SiH4 [P2_12_12_1] was studied in ML-r²SCAN, where its band gap E_g neglecting spin-orbit coupling (r2SCAN) equals 6.4 eV. Within ML-r2SCAN+rVV10, Pm-3m YB6(111) on P4/mmm TiAl(110), fit 2 is found to have a contact potential difference of 0.1 eV.